Properties predicted by machine learning for possibly hypothetical materials:

ML-r2SCAN meta-GGA predicts that the diamond(100)/Mo2C interface has an interfacial energy γ of 4.5 J/m^2.

ML-r2SCAN meta-GGA predicts that the InAs(110)/Rh2Sn interface has an interfacial energy γ of 0.5 J/m^2.

ML-r2SCAN meta-GGA gives the AlN(10-10)/ScRh interface an interfacial energy γ of 1.8 J/m^2.

ML-r2SCAN meta-GGA gives the ZnSe(110)/MoN interface an interfacial energy γ of -2.0 J/m^2.

ML-r2SCAN meta-GGA predicts that VNi3 on In2AsP(110) has an interfacial energy γ of 0.7 J/m^2.

ML-r2SCAN meta-GGA predicts that the InAs(100)/ZrGa interface has an interfacial energy γ of -0.2 J/m^2.

ML-r2SCAN meta-GGA gives the ZnTe(001)/Mg interface an interfacial energy γ of -0.4 J/m^2.

ML-r2SCAN meta-GGA gives the β-Ga2O3(100)/YNi interface an interfacial energy γ of -4.6 J/m^2.

ML-r2SCAN meta-GGA gives the β-Ga2O3(001)/TiCo2 interface an interfacial energy γ of -0.4 J/m^2.

ML-r2SCAN meta-GGA predicts that the GaN(0001)/ZrSi interface has an interfacial energy γ of 0.7 J/m^2.

ML-r2SCAN meta-GGA predicts that the Si(111)/Co interface, with segregated Ge has an interfacial energy γ of 0.5 J/m^2.

ML-r2SCAN meta-GGA predicts that LaSi2 on AlGaN2(10-10) has an interfacial energy γ of 0.6 J/m^2.

ML-r2SCAN meta-GGA predicts that the SiGe(110)/Ti3Au interface has an interfacial energy γ of 0.1 J/m^2.

ML-r2SCAN meta-GGA predicts that the Ge(100)/Y2C interface has an interfacial energy γ of -1.1 J/m^2.

ML-r2SCAN meta-GGA predicts that the ZnSe(110)/La3Sn7 interface has an interfacial energy γ of -0.5 J/m^2.

ML-r2SCAN meta-GGA gives ScCo on 6H-SiC(0001) an interfacial energy γ of 1.5 J/m^2.

ML-r2SCAN meta-GGA predicts that the 4H-SiC(0001)/ScAg interface has an interfacial energy γ of 1.1 J/m^2.

ML-r2SCAN meta-GGA gives the AlGaN2(0001)/ZrSi interface an interfacial energy γ of 0.9 J/m^2.

ML-r2SCAN meta-GGA predicts that AuCu on c-BN(110) has an interfacial energy γ of 3.8 J/m^2.

ML-r2SCAN meta-GGA gives Ti5Ge3 on AlN(0001) an interfacial energy γ of 2.3 J/m^2.

ML-r2SCAN meta-GGA gives the BP(001)/Nb3Ir interface an interfacial energy γ of 1.4 J/m^2.

ML-r2SCAN meta-GGA gives the BP(110)/Ru2Si interface an interfacial energy γ of 1.4 J/m^2.

ML-r2SCAN meta-GGA gives the SiGe(100)/TaV2 interface an interfacial energy γ of 0.2 J/m^2.

ML-r2SCAN meta-GGA predicts that the AlGaN2(000-1)/Ni interface has an interfacial energy γ of 2.1 J/m^2.